# Predictions of a model fitted to DFT for possibly hypothetical materials

Be4O3Se (I-42m), temperature: 300 by ML-r²SCAN+rVV10 => directionally averaged lattice thermal conductivity κ_l at 300 K for a monoisotopic composition (Peierls–Boltzmann equation, r2SCAN) 71 W/mK
BaTiO3/LaAl0.25Sc0.75O3 on SrHfO3(001) by an ML model of a dielectric-dependent hybrid with spin–orbit coupling (remark: this method failed a lab check) => band offset VBM(first layer) − VBM(second layer) 0.37 eV
Nb5GaC2 (Immm) by ML-r²SCAN => B_0 203 GPa
Rb2Ge4O7 (P-3m1) by ML-r²SCAN => CBM effective mass 0.77 m₀